Estimates, from a fitted model

Each compound, then its ML-estimated thermal conductivity [W/(m K)]
FeP3 (Im-3) | 18.0
Cu0.49Mn1.51O2 | 5.2
BeAl1.98Cr0.02O4 | 28.6
Pb0.63Sn0.37O | 2.72
Tl3HfAsS5 | 0.475
W0.15Mo0.85O2 | 11.7
GdAs3O9 | 3.51
Ga4ZrGeO10 | 3.59
CuCr1.14Sn0.86S4 | 1.34
Yb0.83Sc1.17Si2O7 | 5.1
Fe1.94Mg0.06SiO4 | 2.96
RuBi3 | 3.38
BiYSO | 18.9
Co0.96Fe0.04P | 14.9
InAlSe3 (R-3c) | 1.01
NbCu3Se0.72S3.28 (P-43m) | 3.03